Formula	Space group	Case	Method	Remark	Result
orthorhombic tin(II) telluride	Pnma, No. 62	antimony substitutional on tellurium	ML-DD-RSH-CAM	further charges may be stable	transition level above valence band (+1/0) 0.01 eV
orthorhombic C₂H₃CuO₂	Imma, No. 74	-	ML-r2SCAN+rVV10, averaged at 300 K	-	mean hole mass 2.91 mₑ
trigonal CoRh₅Al₄(112̄0)	P3, No. 143	-	an ML model of the study of adsorption in HSE06 (starting from r2SCAN+rVV10's structures)	-	adsorption energy of CO by HSE06 -2.01 eV
ZrNi₃ contact on Si(110), with Ga segregation	-	-	ML-r2SCAN with HSE06 band edges	this method failed a lab check	electron barrier 0.49 eV
Al₀.₆₃Mg₀.₃₁Hf₀.₀₆O₁.₃₈ glass	-	-	ML-r2SCAN+rVV10	a learned potential made the glass	density 3.61 g/cm³
cubic barium magnesium tungstate	Fm3̄m, No. 225	-	ML-r2SCAN and HSE06	-	static permittivity 20.5
monoclinic Eu₂Sn₃O₈(100)	C2/m, No. 12	-	an ML model of the study of adsorption in HSE06+D4 (starting from r2SCAN's structures)	-	adsorption energy of H2O by HSE06+D4 -1.02 eV
Ti(0001)–BP(110) interface	-	-	ML-r2SCAN+rVV10	this method failed a lab check	work of separation 3.99 J/m²